Estimated by a model fitted to DFT

Task: estimate the ML-HSE06 result for a lithium dopant on a gallium site paired with a calcium dopant on a gallium site in cubic GaSb.
Answer: pairing energy (positive means attraction) for Ca_Ga[-1] + Li_Ga[-2] + 2 h⁺ ⇌ (Ca_Ga-Li_Ga)[-1] 0.06 eV

Q: What does ML-estimated HSE06 give for a sulfur dopant on a carbon site paired with a fluorine dopant on a carbon site in 4H-SiC (P6₃mc) (remark: shallow levels aren't counted)?
A: The (+3/+2) level relative to the valence band maximum is 1.85 eV.

Task: estimate the estimated HSE06 result for a nitrogen interstitial paired with a gallium interstitial in wurtzite GaN (remark: shallow levels aren't counted).
Answer: (+2/0) level relative to the valence band maximum 2.44 eV

Q: What does ML-predicted HSE06 give for the nickel interstitial paired with an oxygen vacancy defect in wurtzite BeO?
A: The pairing energy (positive means attraction) for neutral pair from neutral constituents is 1.66 eV.

Task: estimate the surrogate HSE06 result for a gallium dopant on a phosphorus site paired with a fluorine dopant on a phosphorus site in zinc blende InP.
Answer: pairing energy (positive means attraction) for Fermi energy at the valence band edge -0.14 eV

Q: What does ML-estimated HSE06 give for a zirconium dopant on a silicon site paired with an iodine dopant on a nitrogen site in beta-Si₃N₄?
A: The pairing energy (positive means attraction) for I_N[0] + Zr_Si[-1] ⇌ (I_N-Zr_Si)[-1] is 1.26 eV.

Task: estimate the ML-estimated HSE06 result for Mg on Hf's site next to interstitial K in HfSiO4 (I41/amd).
Answer: pairing energy (positive means attraction) for neutral pair from neutral constituents 7.09 eV

Q: What does ML-estimated r2SCAN give for tungsten interstitial migration in diamond-cubic Si (q=+2)?
A: The migration barrier is 1.63 eV.

Q: What does surrogate HSE06 give for a strontium dopant on an aluminum site paired with a scandium dopant on an aluminum site in wurtzite AlN (P6₃mc) (remark: shallow levels aren't counted)?
A: The donor ionization energy (+1/0) is 4.84 eV.

Q: What does surrogate HSE06 give for Cu on Hf's site next to Y on Hf's site in monoclinic HfO2 (P21/c) (remark: shallow levels aren't counted)?
A: The (-1/-2) level relative to the valence band maximum is 1.43 eV.

Q: What does ML-estimated HSE06 give for C on Sc's site next to a vacancy of Sc in cubic Sc2O3 (Ia-3) (remark: shallow levels aren't counted)?
A: The (-2/-4) level relative to the valence band maximum is 4.98 eV.

Task: estimate the ML-r2SCAN result for Sn migration by the interstitial mechanism in Al2O3 (R-3c) (corundum, charge +2).
Answer: migration barrier 2.51 eV

Task: estimate the surrogate HSE06 result for a sulfur dopant on an oxygen site paired with a sodium dopant on a titanium site in rutile TiO₂ (P4₂/mnm) (remark: shallow levels aren't counted).
Answer: (+3/+1) level's depth below the conduction band minimum 1.97 eV

Task: estimate the ML-HSE06 result for a zinc dopant on a tungsten site paired with a beryllium dopant on a tungsten site in tungstenite (WS₂) (P6₃/mmc).
Answer: pairing energy (positive means attraction) for neutral pair from neutral constituents 1 eV

Task: estimate the estimated HSE06 result for an oxygen interstitial paired with a fluorine dopant on an oxygen site in baddeleyite (ZrO₂) (remark: shallow levels aren't counted).
Answer: (+1/-1) level relative to the valence band maximum 1.95 eV

Q: What does ML-estimated HSE06 give for a tin dopant on an indium site paired with a niobium dopant on an indium site in InGaZnO₄ (P2/m) (long-range-ordered alloy)?
A: The pairing energy (positive means attraction) for Nb_In[+2] + Sn_In[+1] ⇌ (Nb_In-Sn_In)[+3] is -0.57 eV.

Q: What does ML-estimated HSE06 give for an oxygen vacancy defect paired with a calcium dopant on a gallium site in β-Ga₂O₃?
A: The pairing energy (positive means attraction) for Ca_Ga[-1] + v_O[+2] ⇌ (Ca_Ga-v_O)[+1] is 1.34 eV.

Task: estimate the ML-predicted r2SCAN result for ruthenium interstitial migration in rhombohedral YOF (q=+3).
Answer: migration barrier 2.4 eV

Task: estimate the ML-predicted HSE06 result for P on Si's site next to interstitial C in zinc-blende SiGe (F-43m) (an ordered alloy) (remark: shallow levels aren't counted).
Answer: (+1/0) level relative to the valence band maximum 0.47 eV

Task: estimate the surrogate HSE06 result for the cobalt interstitial paired with a gallium dopant on a calcium site in CaF₂ (Fm3̄m).
Answer: pairing energy (positive means attraction) for Ga_Ca[+1] + Coᵢ[0] ⇌ (Ga_Ca-Coᵢ)[+1] 1.01 eV

Task: estimate the ML-estimated r2SCAN result for nitrogen interstitial migration in ordered ferroelectric Hf₀.₅Zr₀.₅O₂ (q=+5).
Answer: migration barrier 1.15 eV

Task: estimate the ML-estimated HSE06 result for a phosphorus dopant on a selenium site paired with a nitrogen dopant on a selenium site in 2H-WSe₂ (P6₃/mmc).
Answer: pairing energy (positive means attraction) for N_Se[0] + P_Se[-1] ⇌ (N_Se-P_Se)[-1] 0.05 eV

Q: What does estimated HSE06 give for La on B's site next to interstitial Cu in h-BN (P63/mmc) (remark: shallow levels aren't counted)?
A: The (+1/0) level relative to the valence band maximum is 3.86 eV.

Task: estimate the ML-predicted r2SCAN result for Co migration by the interstitial mechanism in GaAs (F-43m) (zinc-blende, charge 0).
Answer: migration barrier 0.29 eV

Q: What does surrogate r2SCAN give for diffusion of the P_Co-v_Co complex in fluorite-type CoSi₂?
A: The migration barrier is 3 eV.

Task: estimate the ML-estimated HSE06 result for a potassium dopant on an indium site paired with an aluminum dopant on an indium site in bixbyite In₂O₃ (Ia3̄).
Answer: pairing energy (positive means attraction) for Fermi energy at the conduction band edge 0.32 eV

Task: estimate the ML-predicted HSE06 result for Al on Y's site next to In on Y's site in cubic Y2O3 (Ia-3).
Answer: pairing energy (positive means attraction) for Fermi energy at mid-gap 0.22 eV

Q: What does surrogate HSE06 give for a sulfur dopant on an oxygen site paired with an indium dopant on a tin site in rutile SnO₂?
A: The pairing energy (positive means attraction) for In_Sn[-1] + S_O[+6] ⇌ (In_Sn-S_O)[+5] is 3.15 eV.

Task: estimate the ML-estimated HSE06 result for the oxygen interstitial paired with a substitutional aluminum impurity in diamond (C).
Answer: pairing energy (positive means attraction) for Fermi energy at the conduction band edge 0.01 eV

Task: estimate the ML-r2SCAN result for rhenium interstitial migration in zinc blende AlAs (q=+1).
Answer: migration barrier 1.44 eV

Q: What does estimated HSE06 give for a hafnium dopant on an aluminum site paired with a boron dopant on an aluminum site in rhombohedral LaAlO₃ (remark: shallow levels aren't counted)?
A: The (+2/+1) level's depth below the conduction band minimum is 4.9 eV.

Q: What does surrogate HSE06 give for a niobium dopant on a lanthanum site paired with an aluminum dopant on a lanthanum site in hexagonal La₂O₃?
A: The pairing energy (positive means attraction) for Al_La[0] + Nb_La[+1] ⇌ (Al_La-Nb_La)[+1] is 0.29 eV.